Estimated by a model fitted to DFT

[ML-HSE06] monoclinic HfO2, complex of Cu in place of one Hf atom and P substituting for Hf: binding energy of the +1 complex = 0.88 eV